Surrogate-model predictions

We ran ML-estimated r2SCAN+rVV10 on PaN(100) [Fm-3m] grown on Co<sub>2</sub>FeAl(100) [Fm-3m] and found that its work of separation is 4.09 J/m².
When Cmcm ScGe(001) on P6/mmm NdGa2(0001) is calculated with ML-estimated r2SCAN+rVV10, the work of separation is 2.11 J/m².
When SnO<sub>2</sub>(110) [P4<sub>2</sub>/mnm] grown on KBr(100) [Fm-3m] is calculated with ML-estimated r2SCAN+rVV10, the work of separation is 0.54 J/m².
When Na(110) [Im-3m] grown on NbIr(100) [P4/mmm] is calculated with ML-estimated r2SCAN+rVV10, the work of separation is 1.72 J/m².
We ran ML-estimated r2SCAN+rVV10 on Bi<sub>2</sub>SiO<sub>5</sub>(100) [Cmc2<sub>1</sub>] grown on Sr<sub>2</sub>TiO<sub>4</sub>(001) [I4/mmm] and found that its work of separation is 1.45 J/m².
When Pt(111) [Fm-3m] grown on Y<sub>3</sub>TaO<sub>7</sub>(110) [C222<sub>1</sub>] is calculated with ML-estimated r2SCAN+rVV10 (remark: this method failed a lab check: work of separation), the work of separation is 1.65 J/m².
When Cr<sub>5</sub>B<sub>3</sub>(001) [I4/mcm] grown on Al(100) [Fm-3m] is calculated with ML-estimated r2SCAN+rVV10, the work of separation is 5.03 J/m².
We ran ML-estimated r2SCAN+rVV10 on Y(0001) deposited on TiSi(001) (remark: this method has passed no lab check, and failed one on pairs that react) and found that its work of separation is 2.77 J/m².
When Tm(0001) [P6<sub>3</sub>/mmc] grown on Ag<sub>3</sub>Sn(100) [Pmmn] is calculated with ML-estimated r2SCAN+rVV10, the work of separation is 2.71 J/m².
When Cmc21 MoP2(010) on P63/mmc CuS(0001) is calculated with ML-estimated r2SCAN+rVV10, the work of separation is 1.18 J/m².
When Fm-3m Ir(110) on Ibam V6Si5(011) is calculated with ML-estimated r2SCAN+rVV10, the work of separation is 5.49 J/m².
We ran ML-estimated r2SCAN+rVV10 on Pt<sub>2</sub>Si(100) [I4/mmm] grown on AlAs(110) [F-43m] (remark: this method failed a lab check: work of separation) and found that its work of separation is 1.88 J/m².
When Cs<sub>2</sub>O(0001) [R-3m] grown on CaMg<sub>2</sub>Bi<sub>2</sub>(0001) [P-3m1] is calculated with ML-estimated r2SCAN+rVV10, the work of separation is 0.24 J/m².
When Co<sub>2</sub>AlSi<sub>2</sub>(11-20) [P-3m1] grown on FeRh(100) [Pm-3m] is calculated with ML-estimated r2SCAN+rVV10, the work of separation is 3.63 J/m².
When ScAl<sub>3</sub>(100) [Pm-3m] grown on Rb<sub>2</sub>HgO<sub>2</sub>(001) [I4/mmm] is calculated with ML-estimated r2SCAN+rVV10 (remark: this method failed a lab check: work of separation), the work of separation is 1.06 J/m².
When R-3m BaTiF6(01-12) on R-3c Al2O3(01-12) is calculated with ML-estimated r2SCAN+rVV10, the work of separation is 0.96 J/m².